Properties predicted by machine learning for materials that may not exist (not simulated directly)

## amorphous Al70Y30 oxynitride with 28% N
ML-DFT-HSE06 results
remark: a learned potential made the glass
estimated band gap (tail states included): 3.97 eV

## KTP-type TlTiO(AsO$_4$)
ML-r²SCAN+U results
electron band mass: 4.0 m₀

## Ta(110) on MgTiO3(10−14) (ilmenite structure)
ML-r²SCAN+rVV10 with HSE06 band edges results
electron barrier height: 0.83 eV

## InGaAs (In content 50%)/In$_{0.125}$Ga$_{0.875}$As$_{0.75}$Sb$_{0.25}$ interface on GaAs(001)
ML-HSE06 with spin–orbit coupling results
remark: this method failed a lab check
conduction-band offset (In$_{0.125}$Ga$_{0.875}$As$_{0.75}$Sb$_{0.25}$ minus In$_{0.5}$Ga$_{0.5}$As): 0.28 eV

## Li$_3$Ag$_7$Sn$_2$ (space group I4/mmm, tetragonal)
ML-DFT-r2SCAN results
Drude plasma frequency: 5.94 eV

## Cs$_4$Y$_3$ScPo$_8$ (space group Pm, monoclinic)
ML-DFT-HSE06 results
estimated band gap E$_g$: 1.57 eV

## Ba2SrI2O2 (space group C2/m)
ML-DFT-HSE06 results
estimated band gap E$_g$: 4.27 eV

## Sr$_3$La$_4$O$_9$ (space group Cc, monoclinic), (010) slab
ML-DFT-r2SCAN results
IP: 4.07 eV

## Eu2H2Hg (space group Cmmm), (010) surface
ML-RPBE results
RPBE adsorption energy of H: -0.19 eV

## NiRhGe2 (space group P21/m), (011) surface
ML-RPBE results
RPBE adsorption energy of H: -0.09 eV

## V$_8$MoCr$_2$ (space group C2/m, monoclinic)
ML-DFT-r2SCAN results
modulus of elasticity in shear: 46.0 GPa

## SrIn$_2$P$_2$ (space group I4/mmm, tetragonal)
ML-DFT-r2SCAN results
estimated band gap E$_g$: 0.15 eV

## PbSe(100)/SnF$_4$(001) interface
ML-r²SCAN+rVV10 with HSE06 band edges results
valence-band offset (PbSe minus SnF$_4$): 5.55 eV

## Dy$_2$Ir$_2$Ru (space group C2/c, monoclinic), (11$\bar{1}$) slab
ML-DFT-r2SCAN results
work function: 3.37 eV

## amorphous B$_{49}$H$_{17}$N$_{29}$Si$_5$ (mass density 1.718 g cm⁻³)
ML-DFT-r2SCAN results
remark: a learned potential made the glass
ε$_s$: 5.70

## La6SiGe2Pt8Au16 (space group Pmm2)
ML-DFT-r2SCAN results
modulus of elasticity in shear: 30.7 GPa

## K$_{0.5}$Na$_{0.5}$Ta$_{0.75}$Nb$_{0.25}$O$_3$/La$_{0.5}$Y$_{0.5}$LuO$_3$ interface on BaZr$_{0.5}$Sn$_{0.5}$O$_3$(001)
an ML model of a dielectric-dependent hybrid with spin–orbit coupling results
remark: this method failed a lab check
valence-band offset (K$_{0.5}$Na$_{0.5}$Ta$_{0.75}$Nb$_{0.25}$O$_3$ minus La$_{0.5}$Y$_{0.5}$LuO$_3$): -0.10 eV

## CsGa(SO$_4$)$_2$ (space group P$\bar{3}$, trigonal), vacant O site (VO)
ML-DFT-HSE06 results
remark: further charges may be stable
E(1+/0) - E$_{VBM}$: 1.79 eV

## SrTiO$_3$(110)/CuBS$_2$(103) interface, lattice match 4
ML-r²SCAN+rVV10 results
remark: this method failed a lab check
work per unit area to separate the interface into two free surfaces: 1.01 J m⁻²

## Ba$_3$InTe$_4$Cl (space group I4/mcm, tetragonal), (112) slab
ML-DFT-r2SCAN results
IP: 5.20 eV

## Li$_2$PNbO$_6$ (space group R3, rhombohedral), Li vacancy hopping, ion charge: 1, path: the easiest
ML-r²SCAN on a learned potential's paths results
migration energy: 0.97 eV

## Nb$_3$Mo deposited on a-Al$_2$O$_3$
ML-DFT-r2SCAN results
remark: a learned potential made the glass; this method failed a lab check
effective work function (EWF): 3.89 eV

## ZnCu$_2$GeS$_4$ (space group I$\bar{4}$, #82), substitutional Al impurity at the Ge site (AlGe), under the most favorable growth conditions for the defect
ML-r²SCAN with HSE06 band edges results
remark: further charges may be stable
defect formation enthalpy with the Fermi energy at midgap: 0.05 eV

## Sr$_3$W deposited on a-SiO$_2$
ML-DFT-r2SCAN results
remark: a learned potential made the glass; this method failed a lab check
effective work function (EWF): 2.90 eV

## K$_2$CdTiSe$_4$ (space group I$\bar{4}$2m, tetragonal), Li replacing Cd (LiCd)
ML-r²SCAN+rVV10 with HSE06 band edges results
remark: further charges may be stable
E(0/1−) - E$_{VBM}$: 0.46 eV

## In0.9375Al0.0625As0.875Sb0.125/In0.1875Al0.8125As0.6875Sb0.3125 on GaSb(001)
ML-HSE06 with spin–orbit coupling results
remark: this method failed a lab check
valence-band offset (In$_{0.9375}$Al$_{0.0625}$As$_{0.875}$Sb$_{0.125}$ minus In$_{0.1875}$Al$_{0.8125}$As$_{0.6875}$Sb$_{0.3125}$): 0.05 eV

## Sn5ZnIn (space group Cmcm)
ML-DFT-r2SCAN results
incompressibility: 47.3 GPa

## CrMn$_2$Pd (space group I4/mmm, tetragonal)
ML-DFT-r2SCAN results
incompressibility: 110 GPa

## Zr$_3$Se$_2$ (space group I4/mmm, tetragonal)
ML-DFT-PBEsol results
resistivity ρ at 300 K: 28.6 μΩ-cm

## single-layer PtTe$_2$/Rh(100) interface
ML-r²SCAN+rVV10 results
W$_{ad}$ (unrelaxed): 2.18 J m⁻²

## In0.125Al0.8125Ga0.0625As/Hg0.125Zn0.875S0.6875Se0.3125 on GaP(001)
ML-HSE06 with spin–orbit coupling results
remark: this method failed a lab check
valence-band offset (In$_{0.125}$Al$_{0.8125}$Ga$_{0.0625}$As minus Hg$_{0.125}$Zn$_{0.875}$S$_{0.6875}$Se$_{0.3125}$): 0.93 eV

## Cu2HgPS2Se2 (space group P4/mmm), Li on Hg's site
ML-DFT-HSE06 results
remark: further charges may be stable
E(0/1−) - E$_{VBM}$: 0.06 eV